Estimates for ideal, clean interfaces

1. Fm-3m YB12(110)/Cmcm CaTi2O4(001) interface: ML-estimated r2SCAN+rVV10 work of interfacial separation 2.48 J m⁻²
2. R-3m B6As(10-11)/I-42d ZnSnSb2(110) interface: ML-estimated r2SCAN+rVV10 work of interfacial separation 2.31 J m⁻²
3. P4/nmm ZrSiS(001)/Pm-3m ScPd3(100) interface: ML-estimated r2SCAN+rVV10 work of interfacial separation 1.91 J m⁻²
4. R3m InSe(0001)/Fm-3m K2PdCl6(111) interface: ML-estimated r2SCAN+rVV10 work of interfacial separation 0.24 J m⁻²
5. P63/mmc Ti(0001)/I4/mcm Ba3SiO5(110) interface: ML-estimated r2SCAN+rVV10 (remark: this method failed a lab check: work of separation) work of interfacial separation 2.01 J m⁻²
6. P-3m1 PtSe2(0001) on P-1 Fe3Al2Si3(001): ML-estimated r2SCAN+rVV10 (remark: this method failed a lab check: work of separation) work of interfacial separation 1.4 J m⁻²
7. R-3 La4Ti3O12(10-14)/P-1 CaGe2O5(10-1) interface: ML-estimated r2SCAN+rVV10 work of interfacial separation 1.29 J m⁻²
8. P6/mmm SrPd5(0001)/I4/mcm W5Si3(101) interface: ML-estimated r2SCAN+rVV10 work of interfacial separation 4.13 J m⁻²
9. CoSi(110) (FeSi type)–Ca(001) interface: ML-estimated r2SCAN+rVV10 (remark: this method has passed no lab check, and failed one on pairs that react) work of separation (WoS) 2.28 J m⁻²
10. BaSO4(100) (baryte type)–Al3Sc(111) interface: ML-estimated r2SCAN+rVV10 (remark: this method failed a lab check: a work of adhesion's change between two substrates) work of separation (WoS) 0.69 J m⁻²
11. P4132 Mo3Al2C(100) on Pmn21 AgCd2GaS4(110): ML-estimated r2SCAN+rVV10 (remark: this method failed a lab check: work of separation) work of interfacial separation 1.68 J m⁻²
12. I4/mmm VNi3(112) on P-62m CaAgAs(10-10): ML-estimated r2SCAN+rVV10 (remark: this method failed a lab check: work of separation) work of interfacial separation 2.76 J m⁻²
13. P4/nmm CuMnAs(001) on Pnma SrHfO3(101): ML-estimated r2SCAN+rVV10 (remark: this method failed a lab check: work of separation) work of interfacial separation 1.42 J m⁻²
14. Fm-3m CdO(100) on Pm-3m Ca3PN(100): ML-estimated r2SCAN+rVV10 work of interfacial separation 1.21 J m⁻²
15. Immm Li2PdO2(001)/Ibam SiSe2(110) interface: ML-estimated r2SCAN+rVV10 work of interfacial separation 0.26 J m⁻²
16. Pm-3m TiRu(100)/P63/mmc PtSn(10-11) interface: ML-estimated r2SCAN+rVV10 work of interfacial separation 4.19 J m⁻²
17. Pm-3m FeNi3(100)/P6422 TaSi2(0001) interface: ML-estimated r2SCAN+rVV10 work of interfacial separation 5.38 J m⁻²
18. R-3m RbErO2(0001)/Fm-3m HgF2(111) interface: ML-estimated r2SCAN+rVV10 work of interfacial separation 0.9 J m⁻²
19. P63/mmc Be(10-11)/P63/mmc PtSb(10-11) interface: ML-estimated r2SCAN+rVV10 work of interfacial separation 3.06 J m⁻²
20. P63/mmc Os(0001)/Pm-3m TiIr3(111) interface: ML-estimated r2SCAN+rVV10 work of interfacial separation 6.53 J m⁻²
21. Pmmn CuTe(001) on Fm-3m Co2MnGa(100): ML-estimated r2SCAN+rVV10 work of interfacial separation 1.59 J m⁻²
22. Pm-3m RuAl(110)/P-4m2 CdZnTe2(100) [zincblende (110)] interface: ML-estimated r2SCAN+rVV10 (remark: this method failed a lab check: work of separation) work of interfacial separation 1.6 J m⁻²
23. R-3m LiPb(11-20)/P42/nmc HfO2(001) interface: ML-estimated r2SCAN+rVV10 (remark: this method failed a lab check: work of separation) work of interfacial separation 0.94 J m⁻²
24. P63/mcm Y5Si3(10-10)/R-3m SrCN2(11-20) interface: ML-estimated r2SCAN+rVV10 (remark: this method failed a lab check: work of separation) work of interfacial separation 1.13 J m⁻²